Within ML-r2SCAN, YAl$_2$F$_9$ (space group P$\bar{3}$m1, no. 164) is found to have an electronic permittivity of 1.9. Within an ML model of a learned potential, non-crystalline silicon yttrium scandium aluminum oxide (Y/(Si+Y+Sc+Al) = 0.24, Sc/(Si+Y+Sc+Al) = 0.16, Al/(Si+Y+Sc+Al) = 0.07) is found to have a density of 3.3 g/cm³.